A fitted model's guesses for known or invented materials.

When NdAgCuSi (space group R3m) is calculated with ML-r2SCAN+rVV10, the ε″ (interband, 0.5 eV) is 39.

We ran ML-DFT (r2SCAN) on GaNi4Y (space group F-43m) and found that its ε″ (interband, 0.5 eV) is 85.

When CaScGe (space group P4/nmm) is calculated with ML-DFT (r2SCAN), the ε″ (interband, 0.5 eV) is 6.

We ran ML-DFT (r2SCAN) on MgRhSc2 (space group Fm-3m) and found that its ε″ (interband, 0.5 eV) is 67.